ML-r2SCAN+rVV10 predicts that the (10-1) surface plane of Hf4Sb4As5Se13 (space group No. 6) has a specific surface energy of 0.27 J m-2. ML-r2SCAN on a learned potential's paths predicts that In migration by the interstitial mechanism in Ba3Pt8In (space group R3m) (path: the easiest) has a barrier height for migration of 0.61 eV. ML-r2SCAN+rVV10 gives monolayer PtSe2 on HfTe2 an energy per unit area to separate the interface into unrelaxed slabs of 0.25 J m-2. ML-r2SCAN meta-GGA predicts that AgLiGeTe4 (space group No. 82) (temperature: 300) has a mean κ_lat at 300 K with no phonon–isotope scattering (r2SCAN phonon BTE) of 0.80 W/(m K). ML-r2SCAN meta-GGA gives CaSnO2F2 (space group R-3) an enthalpy of formation of -2.90 eV/atom. ML-HSE06 hybrid DFT gives a nitrogen-for-oxygen substitution (N_{O}) in HoTiO3Cl (space group No. 12) (remark: further charges may be stable; 4f levels left out) a (0/-) CTL above the VBM of 1.91 eV. ML-r2SCAN meta-GGA gives the (111) surface of LaAs (space group Fm-3m) a work function φ of 1.91 eV. ML-r2SCAN with HSE06 band edges predicts that the BP(001)/Zr3Cu4Si2 interface (remark: this method failed a lab check) has a barrier height ΦBn of 0.92 eV. ML-r2SCAN and r2SCAN+rVV10 gives Rb21TiAu7N2O14 (space group No. 14) a clamped-ion dielectric permittivity ε(∞) of 3.48. ML-r2SCAN with HSE06's shift predicts that amorphous Si67Sr33 oxynitride with 5% N (remark: a learned potential made the glass; this method failed a lab check) has an estimated optical band gap Eg from the Tauc plot of 5.93 eV. ML-r2SCAN meta-GGA gives amorphous Co74Fe17Hf9 (remark: a learned potential made the glass) a density (d) of 9.60 g cm⁻³. ML-DD-RSH-CAM gives a tin-for-indium substitution (Sn_{In}) in Mg2InPN4 (space group No. 31) (remark: further charges may be stable) a (+/0) CTL above the VBM of 3.55 eV. ML-HSE06 hybrid DFT gives Li on Sr's site in BaSr3F8 (space group Pm-3m) (remark: further charges may be stable) a (0/-) CTL above the VBM of 1.33 eV. ML-r2SCAN meta-GGA predicts that a neutral oxygen vacancy (V_{O}) in Cu16Ta9Sc6TeO48 (space group No. 5) (under oxygen-rich conditions) has a defect formation energy of 2.27 eV. ML-HSE06 hybrid DFT gives Cs2CdY4O14·2H2O (space group P-1) an estimated bandgap energy of 4.63 eV. ML-r2SCAN meta-GGA predicts that Cs3BaClO5 (space group P2/m) has a hole effective mass of 5.6 m0.